These calculated values have been blurred a little, so none is exact

Mg<sub>Ga</sub>-Mn<sub>Ga</sub> in hexagonal GaN was studied in approximate HSE06, where its (+/0) level relative to the valence band maximum equals 1.61 eV. Si<sub>Al</sub>-O<sub>i</sub> in α-Al<sub>2</sub>O<sub>3</sub> was studied in approximate HSE06, where its (2+/+) level relative to the valence band maximum equals 0.81 eV. Within approximate HSE06, Ge<sub>Si</sub>-Ti<sub>Si</sub> in β-Si<sub>3</sub>N<sub>4</sub> is found to have a (0/−) level relative to the valence band maximum of 3.54 eV. Within approximate HSE06, Ti<sub>Hf</sub>-V<sub>Hf</sub> in zircon-type HfSiO<sub>4</sub> (remark: Ti_Hf–v_Hf(-4) may not be converged) is found to have a (2−/4−) level relative to the valence band maximum of 2.24 eV. C<sub>O</sub>-Na<sub>i</sub> in quartz (SiO<sub>2</sub>) [P3<sub>2</sub>21] was studied in approximate HSE06, where its (0/−) level relative to the valence band maximum equals 4.05 eV. Mg on Ge's site in α-quartz GeO2 [P3121] was studied in approximate HSE06, where its (−/2−) level relative to the valence band maximum equals 2.92 eV. N<sub>O</sub> in monoclinic HfO<sub>2</sub> [P2<sub>1</sub>/c] was studied in approximate HSE06 (remark: the host may rearrange around N_O(+6); N_O(+6) may not be converged; N_O(+5) may not be converged), where its (6+/5+) level relative to the valence band maximum equals -0.01 eV. Mg<sub>Ga</sub>-V<sub>As</sub> in cubic GaAs was studied in approximate HSE06, where its (−/2−) level relative to the valence band maximum equals 0.46 eV. Al on Hf's site next to W on Hf's site in HfZrO4 [Pc] (an ordered alloy) was studied in approximate HSE06, where its (2+/+) level relative to the valence band maximum equals -0.17 eV. Within approximate HSE06, Ga<sub>Si</sub>-Sc<sub>Si</sub> in 4H-SiC is found to have a (0/−) level relative to the valence band maximum of -0.21 eV. Ga<sub>Ge</sub>-In<sub>Ge</sub> in Ge-I was studied in approximate HSE06, where its (0/−) level relative to the valence band maximum equals -0.18 eV. Within approximate HSE06, C<sub>B</sub>-Mg<sub>B</sub> in hexagonal BN is found to have a (+/0) level relative to the valence band maximum of 0.67 eV. Within approximate HSE06, Ga<sub>Al</sub>-Hf<sub>Al</sub> in 2H-AlN is found to have a (+/0) level relative to the valence band maximum of 4.38 eV. Within approximate HSE06, Ge<sub>Si</sub>-Pt<sub>Si</sub> in diamond cubic Si [Fd-3m] is found to have a (0/−) level relative to the valence band maximum of 1 eV. V<sub>O</sub>-V<sub>Zr</sub> in monoclinic ZrO<sub>2</sub> [P2<sub>1</sub>/c] was studied in approximate HSE06 (remark: the host may rearrange around v_O–v_Zr(0)), where its (0/2−) level relative to the valence band maximum equals 1.41 eV. Be on Al's site next to interstitial H in zinc-blende AlAs [F-43m] was studied in approximate HSE06 (remark: Be_Al–H_i(-2) is lower with its parts further apart), where its (0/2−) level relative to the valence band maximum equals 1.75 eV.